Estimates from a network trained on simulations for materials that may not exist.

Calculations on Zr2Co3 in Cmce with ML-r²SCAN yield a unscreened plasma energy of free electrons of 2.34 eV.
Calculations on Y2RhZnC in P4/mmm with ML-r²SCAN yield a unscreened plasma energy of free electrons of 4.36 eV.
Calculations on PmCd2Sn in P4/mmm with ML-r²SCAN yield a unscreened plasma energy of free electrons of 5.21 eV.
With ML-r²SCAN, we obtain for Co2In2Ga in Immm a unscreened plasma energy of free electrons of 4.70 eV.
With ML-r²SCAN, we obtain for HfW2Ni in P4mm a unscreened plasma energy of free electrons of 4.43 eV.
With ML-r²SCAN, we obtain for Sc2PdAgAl4 in Amm2 a unscreened plasma energy of free electrons of 3.24 eV.
Calculations on HfRhCu in Cmcm with ML-r²SCAN yield a unscreened plasma energy of free electrons of 4.33 eV.
Calculations on Ni2BeGa in Fm-3m with ML-r²SCAN yield a unscreened plasma energy of free electrons of 6.98 eV.
Calculations on Y3Pd7Mo4 in C2/m with ML-r²SCAN yield a unscreened plasma energy of free electrons of 2.84 eV.
With ML-r²SCAN, we obtain for YHfBe2InPd2 in F-43m a unscreened plasma energy of free electrons of 3.39 eV.
Calculations on GeAg4Au in P4/mmm with ML-r²SCAN yield a unscreened plasma energy of free electrons of 6.99 eV.
Calculations on Mg2TiRh in P4/mmm with ML-r²SCAN yield a unscreened plasma energy of free electrons of 3.01 eV.
Calculations on Y5ScAg4 in P4/mmm with ML-r²SCAN yield a unscreened plasma energy of free electrons of 3.39 eV.
Calculations on Ba2Pt4InCu3 in P-4m2 with ML-r²SCAN yield a unscreened plasma energy of free electrons of 3.63 eV.
With ML-r²SCAN, we obtain for BaAg6Ge2 in P4/mmm a unscreened plasma energy of free electrons of 5.00 eV.
Calculations on Mg2Ni7As4 in Pmn21 with ML-r²SCAN yield a unscreened plasma energy of free electrons of 2.45 eV.